Estimated by a model fitted to DFT

Formula & Functional & Remark & Work of separation W_sep [J m-2] \\
\hline
TiSi2(021) [Cmcm]/hexagonal Ti2GaN(0001) & ML-r2SCAN+rVV10 & - & 4.08 \\
monoclinic Ta2Se3(10-1)/tetragonal HgCdTe2(001) [zincblende (100)] & ML-r2SCAN+rVV10 & this method failed a lab check: work of separation & 0.31 \\
P6/mmm NbAu2(10-10) on Pm-3m ScPt3(110) & ML-r2SCAN+rVV10 & - & 4.89 \\
tetragonal CoPt(100)/trigonal BaMg2As2(10-11) & ML-r2SCAN+rVV10 & this method failed a lab check: work of separation & 1.94 \\
cubic Au(111)/monoclinic Ba2ZnO3(010) & ML-r2SCAN+rVV10 & this method failed a lab check: work of separation & 0.71 \\
cubic YIr2(110)/cubic C(110) & ML-r2SCAN+rVV10 & this method failed a lab check: work of separation & 4.31 \\
cubic RhSi(111)/cubic RbBr(100) & ML-r2SCAN+rVV10 & this method failed a lab check: work of separation & 0.61 \\
cubic MgAl2O4(100)/cubic Cu3NbS4(100) & ML-r2SCAN+rVV10 & - & 1.02 \\
cubic GaN(110)/orthorhombic Na2PtO2(001) & ML-r2SCAN+rVV10 & - & 1.96 \\
cubic Cu3Au(110)/cubic Cu(111) & ML-r2SCAN+rVV10 & - & 2.98 \\
orthorhombic NiSi(001)/tetragonal HfH2(101) & ML-r2SCAN+rVV10 & - & 2.8 \\
P42/m PdS(110) on F-43m CdTe(110) & ML-r2SCAN+rVV10 & - & 0.61 \\
tetragonal Fe2B(101)/tetragonal NbAs(001) & ML-r2SCAN+rVV10 & - & 4.51 \\
R-3m PtCoO2(01-12) on Pmn21 WTe2(001) & ML-r2SCAN+rVV10 & - & 0.7 \\
tetragonal Ba2ZrO4(001)/tetragonal Ba4Sb2O(001) & ML-r2SCAN+rVV10 & - & 0.57 \\
hexagonal Cd(0001)/tetragonal IrO2(100) & ML-r2SCAN+rVV10 & - & 1.66 \\
Ce(111)/brookite-type TiO2(001) stack & ML-r2SCAN+rVV10 & this method failed a lab check: a work of adhesion's change between two substrates & 2.33 \\
cubic CdF2(111)/tetragonal Na2HgO2(001) & ML-r2SCAN+rVV10 & - & 0.51 \\
cubic NbRh3(100)/tetragonal Cr5B3(101) & ML-r2SCAN+rVV10 & - & 5.54 \\
monoclinic HfO2(11-1)/rhombohedral CuGaO2(01-12) & ML-r2SCAN+rVV10 & - & 1.55 \\
tetragonal TaP(001)/tetragonal Ni3P(110) & ML-r2SCAN+rVV10 & - & 4.37 \\
F-43m LiAlSi(110) on F-43m CdSe(110) & ML-r2SCAN+rVV10 & - & 1.41 \\
cubic TaIr3(100)/orthorhombic CrB4(101) & ML-r2SCAN+rVV10 & - & 5.46 \\
cubic YAg(110)/cubic TiC(100) & ML-r2SCAN+rVV10 & - & 2.42 \\